compound & functional & remark & work of separation [J/m²] \\
\hline
Ti(0001) on top of MoB2(10−14) (rhombohedral MoB2 type) & ML-r2SCAN+rVV10 & this method failed a lab check & 5.24 \\
TiN(001) on top of TiC(001) (rock salt type) & ML-r2SCAN+rVV10 & this method failed a lab check & 1.51 \\
Ru(0001) on top of MoB2(10−14) (rhombohedral MoB2 type) & ML-r2SCAN+rVV10 & this method failed a lab check & 4.40 \\
Ta(110) on top of IrO2(101) (rutile type) & ML-r2SCAN+rVV10 & this method failed a lab check & 5.53 \\
Na(110) on SrMoO4(001) (scheelite structure) & ML-r2SCAN+rVV10 & this method failed a lab check & 0.53 \\
Cu(111) on top of CeO2(110) (fluorite type) & ML-r2SCAN+rVV10 & this method failed a lab check & 1.22 \\
Ta(110) on top of CaMoO4(001) (scheelite type) & ML-r2SCAN+rVV10 & this method failed a lab check & 2.39 \\
Rh(111) on top of Ta-terminated Ta2B(001) (CuAl2 type) & ML-r2SCAN+rVV10 & this method failed a lab check & 6.14 \\